ordered Ti2Sn0.75Ge0.25C (space group P-1); ML-DFT (r2SCAN); real part of the dielectric function at 633 nm: 4.2
K2GaBTe2Se2 (space group P1); ML-DFT (r2SCAN); maximum phonon gap width Δω_max: 214 cm-1
ordered AlSb0.5As0.5 (space group I-42d); ML-r²SCAN+rVV10; specific heat at constant volume at 298 K: 0.354 kJ/(kg K)
Ca2Ga4Al (space group I4/mmm); ML-DFT (r2SCAN); lowest plasmon energy: 13.2 eV
InSbSe3 (space group Pnma); ML-r²SCAN+rVV10 shifted to the HSE06 gap; birefringence value (Δn) at λ = 589 nm: 0.46
Cd2In2Se5 (space group P-3m1); ML-r²SCAN+rVV10; mn* parallel to the (001) plane: 0.103 m_0
Li8HfTi3F24 (space group P63mc); ML-DFT (r2SCAN); hole mass parallel to the c-axis: 16.6 m_0
Ca2As2O7 (space group Imma); ML-DFT (r2SCAN); predicted aV (lowest direct gap): -9.02 eV
K3Ba4F12 (space group Im-3); ML-DFT (r2SCAN); VLT (10 nm film): 97 %
TaFeMnNi (space group Pmmm); ML-DFT (r2SCAN); logarithmic volume derivative of the magnetic moment: 1.53
Mg2Si3Y2 (space group C2/m); ML-DFT (r2SCAN); smallest intraband plasma frequency: 2.13 eV
Fe29InO40 (space group I-4); ML-r²SCAN+U; net magnetization: 0.721 T
NiCu3Zn4 (space group P4/mmm); ML-DFT (r2SCAN); imaginary part of the interband dielectric function at 1.25 eV: 8.9
P21/m Pt6Si5(001) on Fm-3m ZrN(100); ML-r²SCAN+rVV10; contact potential difference Φ(Pt6Si5) − Φ(ZrN): 3.00 eV
Hf2ZrFe4V4 (space group Immm); ML-DFT (r2SCAN); DOS(EF): 0.690 per eV per atom
P-3m1 Ta2C (10-10)/Pm-3m MgAg (110) interface; ML-r²SCAN+rVV10; contact potential difference Φ(Ta2C) − Φ(MgAg): 0.08 eV
Fr3La(PO4)2 (space group P-3m1); ML-r²SCAN with spin–orbit coupling; CB spin splitting: 0.0 meV
Se6H10O5 (space group P21); ML-r²SCAN+rVV10; DOS effective mass m*_DOS (holes): 3.53 m_0
Sr5As4 (space group Cmce); ML-r²SCAN+rVV10 shifted to the HSE06 gap; direct absorption onset at α = 1 μm⁻¹: 1.62 eV
Ho5Fe2Ge (space group I4/mcm); ML-DFT (r2SCAN); DOS(EF): 0.665 per eV per atom
La2Ag5Zn5 (space group Pmmm); ML-DFT (r2SCAN); imaginary part of the interband dielectric function at 0.5 eV: 92
Al3Cu (space group P63/mmc); ML-DFT (r2SCAN); sound velocity vT (shear mode): 3.25 km s⁻¹
SrMgP2O7 (space group P-1); ML-DFT (r2SCAN); intensity of the strongest infrared line: 1022 km/mol
Ga12O17(OH) (space group Cm); ML-DFT (r2SCAN); crystal binding energy relative to isolated atoms: 4.83 eV per atom